These calculated values have been blurred a little, so none is exact

approximate hybrid DFT (HSE06) predicts that a Ga_Si-Kᵢ pair in quartz (silica) (space group P3₂21, #154) (remark: the host may rearrange around Ga_Si–K_i(-2); some electrons of Ga_Si–K_i(-2) may be the host's own) has a transition level below conduction band (0/-2) of 0.65 eV. approximate hybrid DFT (HSE06) predicts that a P_C-S_C pair in 4H-silicon carbide (space group P6₃mc, #186) has a transition level above valence band (+1/0) of 3.3 eV. approximate hybrid DFT (HSE06) predicts that an Au_Si-Sb_Si pair in silicon (Si) (remark: at or just beyond a band edge in HSE06) has a transition level above valence band (-1/-2) of 1.43 eV. approximate hybrid DFT (HSE06) predicts that a Sc_Hf-Ta_Hf pair in hafnia (HfO₂) (space group Pca2₁, #29) has a binding energy (positive if they attract) (Sc_Hf(0) + Ta_Hf(+1) → Sc_Hf–Ta_Hf(+1)) of -0.04 eV. approximate hybrid DFT (HSE06) gives an Al_Hf-C_O pair in ordered Hf₀.₅Zr₀.₅O₂ (space group Pc, #7) (ordered mixed crystal) a transition level above valence band (0/-3) of 3.19 eV. approximate hybrid DFT (HSE06) gives a F_O-F_O pair in monoclinic zirconium dioxide (space group P2₁/c, #14) a transition level above valence band (+2/+1) of 4.56 eV.